compound, space group, case, functional, remark, result
NiRh2Pd5, "P4_2/mnm, no. 136", -, ML-r²SCAN, -, unscreened plasma frequency 5.43 eV
PbSnO3/PbTiO3 interface (substrate: LSAT(001)), -, -, an ML model of a dielectric-dependent hybrid + spin-orbit coupling, this method failed a lab check, hole barrier from PbSnO3 into PbTiO3 -0.61 eV
Pd2Sn, "P-62m, no. 189", -, ML-r²SCAN, -, K_0 144 GPa
LaAl0.75Ga0.25O3/SrZr0.5Sn0.5O3 on BaTiO3(001), -, -, an ML model of a dielectric-dependent hybrid + spin-orbit coupling, this method failed a lab check, hole barrier from LaAl0.75Ga0.25O3 into SrZr0.5Sn0.5O3 0.75 eV
Si2TiN, "P6_3/mmc, no. 194", (10-10) surface, an ML model of the study of adsorption in HSE06 (starting from r²SCAN's structures), -, oxygen adsorption energy calculated with the HSE06 hybrid functional -1.32 eV
"glassy Si–La–P–O–N (29.2 at.% Si, 5.4 at.% La, 1.4 at.% P, 51.8 at.% O and 12.2 at.% N)", -, -, ML-r²SCAN+rVV10, a learned potential made the glass, modulus of elasticity in tension 88 GPa
amorphous Ta61Se39 oxynitride with 14% N, -, -, ML-r²SCAN, a learned potential made the glass, form. energy -2.22 eV atom⁻¹
OsC3O3F2, "P3_1, no. 144", -, ML-r²SCAN, -, direction-averaged coefficient of linear thermal expansion (CLTE) at 300 K 22.8 ppm/°C
glassy SiTeS (atomic ratio Si:Te:S = 12:35:53), -, -, ML-r²SCAN+D3, a learned potential made the glass, form. energy -0.18 eV atom⁻¹
Al(100) on a SnO2(100) substrate, -, -, ML-r²SCAN+rVV10, this method failed a lab check, work of separation 2.86 J/m^2
"glassy Mg–Ti–Si–O (18.6 at.% Mg, 13.8 at.% Ti, 7.1 at.% Si and 60.5 at.% O)", -, -, an ML model of a learned potential, -, specific mass 3.42 g cm⁻³
glassy TiPTe (atomic ratio Ti:P:Te = 28:8:64), -, -, ML-r²SCAN+rVV10, a learned potential made the glass, energy of formation from the elements -0.38 eV atom⁻¹
In0.625Al0.1875Ga0.1875As/In0.25Al0.75As0.625Sb0.375 interface (substrate: In0.75Al0.25As(001)), -, -, ML-HSE06 + spin-orbit coupling, this method failed a lab check, electron barrier from In0.625Al0.1875Ga0.1875As into In0.25Al0.75As0.625Sb0.375 0.87 eV
Ba2Ag4GeSb3, "P-4m2, no. 115", -, ML-r²SCAN+rVV10, -, predicted VBM–CBM gap 0.00 eV
"ScNi on Si(110), with segregated Sc", -, -, ML-r²SCAN, -, energy per unit interface area -0.74 J/m^2
Sr3Ni3Zn, "Cmcm, no. 63", -, ML-r²SCAN+rVV10, -, modulus of elasticity in shear 21.6 GPa